At the ML-r2SCAN meta-GGA level, tetragonal NaYMgMoN$_{4}$ (#82) shows an incompressibility of 101 GPa.
At the ML-r2SCAN meta-GGA level, tetragonal BaMgInGe$_{2}$ (barium magnesium indium germanide) (#119) shows an incompressibility of 46 GPa.
At the ML-HSE06 hybrid DFT level, orthorhombic LiBiTiO$_{4}$ (lithium bismuth titanium oxide) (#57) shows a predicted energy band gap of 3.6 eV.
According to ML-r²SCAN+rVV10 with HSE06 band edges, the ZrC(100)–1L-WSe$_{2}$ interface (remark: this method failed a lab check) has a Schottky barrier height for electrons of 0.5 eV.